Surrogate-model predictions for materials that may not exist (not simulated directly):

Task: estimate the ML-DFT-r2SCAN result for Ho3Fe2Pd4 (Immm) (remark: 4f moments left out).
Answer: saturation magnetic polarisation J_s 0.035 T

Task: estimate the ML-r²SCAN+rVV10 result for ordered GeSe0.25S0.75 (P2_12_12_1, #19).
Answer: modulus of elasticity 43.9 GPa

Task: estimate the ML-r²SCAN+rVV10 result for ReOF4 (P212121).
Answer: gap to the next-higher conduction band 0.00 eV

Task: estimate the ML-DFT-r2SCAN result for Co62B14Zr14Fe10 amorphous alloy (remark: a learned potential made the glass).
Answer: CN_avg 12.1

Q: What does ML-r²SCAN+rVV10 give for PtV2Te6 (P4, #75)?
A: The optical reflectivity R at 633 nm is 42.3 %.

Task: estimate the ML-DFT-r2SCAN result for SrNiNSn (Imma, #74).
Answer: interband ε_2 at 0.75 eV 22.4

Q: What does ML-DFT-r2SCAN give for AgCuRhHf (F-43m, #216)?
A: The imaginary permittivity ε″ at 633 nm is 10.9.

Task: estimate the ML-r²SCAN shifted to the HSE06 gap result for CaLi2Cs2HCl5 (P4/nmm, #129).
Answer: refractive index at 589 nm 1.68

Q: What does ML-DFT-r2SCAN give for CdCo2Sc3 (P4/mmm, #123)?
A: The plasma frequency along the direction where it is lowest is 2.82 eV.

Q: What does ML-r²SCAN+rVV10 give for I41/a SrZnF4(001) on Cc Cu2GeSe3(010)?
A: The interfacial dipole is -0.43 eV.

Task: estimate the ML-r²SCAN with HSE06 band edges result for C_P in ordered ZnSn0.5Ge0.5P2 (I-4, #82) (remark: further charges may be stable).
Answer: E_CBM - E(0/−1) 1.79 eV

Q: What does ML-r²SCAN+rVV10 give for CoGdCuPd2Se (Cmcm)?
A: The magnon bandwidth is 9.6 meV.

Q: What does ML-DFT-r2SCAN give for Y7ScO12 (C2/c) (at 300 K)?
A: The lattice thermal conductivity along the c axis is 9.7 W/mK.

Task: estimate the ML-r²SCAN+rVV10 result for Ni2Te3Pd2Se2 (C2/m, #12).
Answer: real part ε_1 of the complex permittivity for 633 nm light -11.4

Q: What does ML-r²SCAN+SOC give for SrTeO4 (I4_1/a, #88)?
A: The conduction band spin splitting parameter α_c is 0.0000 eV Å.

Task: estimate the ML-DFT-HSE06 result for Be_In in In2BeO4 (Fd-3m, #227) (remark: further charges may be stable).
Answer: E_CBM - E(+1/0) 2.84 eV